Estimates, from a fitted model

# ML-estimated Young's modulus [GPa]; ML-estimated volume per atom [Å³]
LuNi | 90, 18.71
TiC0.33N0.464S0.116 | 390, 10.57
AlPd2Si2 | 140, 15.04
TaO9S0.85Mo0.15 | 27, 16.50
YTi6Al8Au2 | 180, 16.92
LiAsZnO4 (Pnma, #62) | 80, 12.31
NdSi3Pt | 170, 17.84
Nb4ZrON4 | 370, 11.51
TiC0.9506N0.0294 | 470, 10.51
Ti2V7.6Mg0.4C9N | 410, 9.73
Y0.06Zr0.94O1.926 | 220, 11.53
Te2Pd0.2Fe0.8 | 110, 22.6
SrSiP2 (I-42d, #122) | 76, 22.7
NbSb | 180, 20.7
ZnGaAgS3 | 71, 20.9
Pt3.7Co0.3 | 200, 14.80
ZnGe2 (Pmmn, #59) | 90, 19.60
Sn3Pb4 | 38, 30.1
LuHf4CN4 | 410, 12.18
Fe0.94Co0.06 | 200, 11.81
CrCoRh | 290, 12.39
PdTe2Ni (Pm-3m, #221) | 74, 19.73
Ta1.61Ti6.39O0.02 | 80, 17.54
TaMnRh2 | 220, 14.76
CTi0.97V0.03 | 460, 10.53
CrAs0.53Sb0.47 | 150, 17.46
Si3SnTe4 | 40, 28.5
Ti2Hf3O2N3 | 330, 11.28
Ga6P | 90, 20.3
HfYbTaTiCrC5 | 370, 11.42
V0.41Al0.59 | 210, 14.69
TaCr2PO8 | 220, 11.15